Surrogate-model predictions

Within surrogate HSE, Nb on B's site next to Ti on B's site in h-BN (P63/mmc) is found to have a binding energy (positive if they attract) (Nb_B(+2) + Ti_B(+1) → Nb_B–Ti_B(+3)) of -1.06 eV.
A nitrogen divacancy (V(N)–V(N)) in β-Si3N4 (P63/m, #176) was studied in ML-HSE, where its binding energy (positive if they attract) (v_N(-1) + v_N(-1) → v_N–v_N(-2)) equals 0.9 eV.
Within surrogate HSE, the Ti–Fe complex (Ti(Ga)–Fe(Ga)) in wurtzite GaN is found to have a binding energy (positive if they attract) (Fe_Ga(0) + Ti_Ga(+1) → Fe_Ga–Ti_Ga(+1)) of 0.07 eV.
Within estimated HSE, the Sn–Li complex (Sn(Cu)–Li(Cu)) in cuprite (Cu2O) is found to have a binding energy (positive if they attract) (Li_Cu(0) + Sn_Cu(-1) → Li_Cu–Sn_Cu(-1)) of 0.08 eV.
Within ML-predicted HSE, the H–In complex (H(i)–In(Al)) in corundum (Al2O3) (remark: shallow levels aren't counted) is found to have a transition level above valence band (+1/-1) of 5.28 eV.
A vacancy of Mg next to a vacancy of O in MgO (Fm-3m) was studied in surrogate HSE (remark: shallow levels aren't counted), where its transition level above valence band (+1/0) equals 0.41 eV.
Within ML-estimated HSE, Ag on Hf's site next to interstitial F in monoclinic HfO2 (P21/c) is found to have a binding energy (positive if they attract) (Ag_Hf(-1) + F_i(-1) → Ag_Hf–F_i(-2)) of 1.23 eV.
The Fe–C complex (Fe(i)–C(O)) in low quartz (SiO2) was studied in estimated HSE (remark: shallow levels aren't counted), where its transition level above valence band (+1/0) equals 3.69 eV.
Within estimated HSE, the In–Ag complex (In(Ge)–Ag(Ge)) in diamond-cubic Ge (remark: shallow levels aren't counted) is found to have a transition level below conduction band (-1/-2) of 0.25 eV.
Within estimated r²SCAN, P interstitial migration in 4H-SiC (P63mc, #186) (q = 0) is found to have a migration barrier of 1.49 eV.
The Nb–Mg complex (Nb(Zr)–Mg(Zr)) in monoclinic ZrO2 (P21/c, #14) was studied in ML-estimated HSE (remark: shallow levels aren't counted), where its transition level above valence band (-1/-2) equals 4.24 eV.
The K–F complex (K(i)–F(Si)) in diamond cubic Si (Fd-3m, #227) was studied in ML-predicted HSE, where its binding energy (positive if they attract) (F_Si(-1) + K_i(+1) + e⁻ → F_Si–K_i(-1)) equals 1.54 eV.